Properties predicted by machine learning for materials that may not exist.

Cu2CdSiTe4 (001)/PbTi3O7 (001) heterojunction / ML-r2SCAN+rVV10 with HSE06 band edges / valence band offset Ev(film) − Ev(substrate): 2.14 eV
amorphous Ni68Nb23Zr9 / ML-r2SCAN meta-GGA (remark: a learned potential made the glass) / mass per unit volume: 8.74 g/cc
CNSeOF5 in #2 / ML-r2SCAN meta-GGA / electronic dielectric permittivity εel (r2SCAN meta-GGA): 2.25
Sr2V2O7 in Fdd2, Sr migration by the vacancy mechanism, charge: 2, path: the easiest / ML-r2SCAN on a learned potential's paths / activation barrier for hopping: 1.38 eV